Surrogate-model predictions

When VTc (111) [Pm-3m] with a MnSb (10-10) [P63/mmc] overlayer is calculated with surrogate r2SCAN+rVV10, the work of interfacial separation is 3.16 J m⁻².

We ran surrogate r2SCAN+rVV10 on MgGeAs2 (110) [I-42d] with a TaNi2 (001) [I4/mmm] overlayer (remark: this method failed a lab check: work of separation) and found that its work of interfacial separation is 2.82 J m⁻².

When CsF (100) [Fm-3m] with a V3B2 (100) [P4/mbm] overlayer is calculated with surrogate r2SCAN+rVV10 (remark: this method failed a lab check: work of separation), the work of interfacial separation is 0.87 J m⁻².

We ran surrogate r2SCAN+rVV10 on CaTiO3 (010) [Pnma] with a Mo (111) [Im-3m] overlayer (remark: this method failed a lab check: work of separation) and found that its work of interfacial separation is 2.41 J m⁻².

When Hf5Si3 (0001) [P63/mcm] with a Rh (111) [Fm-3m] overlayer is calculated with surrogate r2SCAN+rVV10, the work of interfacial separation is 4.86 J m⁻².

When P63/mmc Tc(0001) on P-3m1 PtTe2(0001) is calculated with surrogate r2SCAN+rVV10, the work of interfacial separation is 1.98 J m⁻².

We ran surrogate r2SCAN+rVV10 on LiBr (100) [Fm-3m] with a VB (010) [Cmcm] overlayer (remark: this method failed a lab check: work of separation) and found that its work of interfacial separation is 0.77 J m⁻².

When RbO (011) [Immm] with an YSi (001) [Cmcm] overlayer is calculated with surrogate r2SCAN+rVV10 (remark: this method failed a lab check: work of separation), the work of interfacial separation is 0.7 J m⁻².